Estimates, from a fitted model

Columns: ML-estimated formation enthalpy [eV/atom]; ML-estimated thermal conductivity [W/(m K)]
OsPb₂, 0.27 7.2
Y₂O, -2.2 11
Mg₂Fe₂W₂O₁₁, -2.3 4.6
Zn6Si3N8, -0.76 12
Li₀.₈Cs₀.₂O₁.₈₇, -1.0 1.6
Zr₅Al₃, -0.47 7.8
RbCu₃S₃, -0.57 2.1
Sr8Sb4S15, -1.6 1.0
CoPb, 0.14 12
SRuH₂O₅, -1.2 3.4
SbNi2Au, -0.15 28
InCo₃, 0.02 19
LaRh₁.₂Si₀.₈, -1.0 7.2
HgSe₂, -0.15 1.0
Te0.75S0.25O3, -1.1 7.7
Cr₃RhP, -0.40 6.9
RbMg, 0.06 13
Dy₆Al₂₃Nd₄, -0.53 19
RuPb₂ (Pnnm), 0.10 10
H₃AsO₄ (Pmn2₁), -1.2 2.9
Ti₆Zr₂₃, -0.05 16
CrH2SO5, -1.6 3.3
Cl₃N, 0.09 1.6
RbNaO₂, -1.3 1.3